Calculated results with some random noise added

According to approximate HSE06, the Si interstitial [+4] in BeO (P63mc) (wurtzite) (remark: In r2SCAN another form that isn't compact lies up to 0.5 eV below the one that the barrier counts from) has a long-range migration barrier (within the (0 0 1) plane) of 2.6 eV.

At the approximate HSE06 level, the +1 state of K atom at an interstitial site in hexagonal La2O3 shows a hopping barrier for long-range diffusion (within the (0 0 1) plane) of 1.16 eV.